Neither calculated nor measured, every value below is a machine-learned model's estimate of what the named method would find. Some random noise has been added.

The ML-estimated r2SCAN number for the interface segregation energy (lowest-energy interface site minus semiconductor bulk site) of PtGe2 on Ge(111) with Sb on a host lattice site at the interface (remark: an idealized interface) is -1.0 eV.
ML-estimated r2SCAN predicts the interface segregation energy (lowest-energy interface site minus semiconductor bulk site) for the amorphous La2O3/Ge(001) heterointerface hosting Mo at an interstitial site (remark: an idealized interface; a learned potential made the glass) to be about -1.6 eV.
ML-estimated r2SCAN solute segregation energy (energy with the dopant at its preferred interface site less that with it in the semiconductor) for Na at an interstitial site at the Si(001) face beneath a layer of amorphous AlO1.29N0.14 (remark: an idealized interface; a learned potential made the glass): -3.2 eV.
With ML-estimated r2SCAN, the interfacial segregation energy for the TiAl3/Ge(001) interface with Ga on the Ge sublattice (remark: an idealized interface) is -0.9 eV.
The segregation energy per atom (most stable interface position minus a position inside the semiconductor) that ML-estimated r2SCAN assigns to the TiSi2/Ge(110) heterointerface hosting an interstitial Nb atom (remark: an idealized interface) is about -3.0 eV.
The interfacial segregation energy (energy at the preferred interface site, taking the semiconductor interior as zero) for Ba on Si(001) with an interstitial Li atom at the interface (remark: an idealized interface), according to ML-estimated r2SCAN, is 0.2 eV.
ML-estimated r2SCAN puts the interfacial segregation energy for B at an interstitial site at the interface that Ge(110) forms with Hf2Au (remark: an idealized interface) at about -4.1 eV.
Next is the Na_i defect at the Si(001) face beneath a layer of amorphous AlO1.29N0.14 (remark: an idealized interface; a learned potential made the glass), where ML-estimated r2SCAN puts the segregation energy (final minus initial energy as the dopant leaves the semiconductor interior for the best interface site) at -2.9 eV.
The ML-estimated r2SCAN prediction for the dopant segregation energy of an extra Mn atom between lattice sites at the boundary between Ge(001) and a film of FeGe (FeSi type) (remark: an idealized interface) is -2.9 eV.
In this work, the interface segregation energy (referenced to the dopant inside the semiconductor, negative if the best interface site attracts it) for Se substituting for Si where NiGa meets SiGe(001) (remark: an idealized interface) at the ML-estimated r2SCAN level is about -1.77 eV.
For Sn substituting for Ge at the buried interface of YPd3-covered Ge(001) (remark: an idealized interface), we find the ML-estimated r2SCAN segregation energy to be 0.0 eV.
Here the bulk-to-interface segregation energy for an interstitial Pd atom at the interface of Mg on Si(110) (remark: an idealized interface) is given by ML-estimated r2SCAN as -2.5 eV.
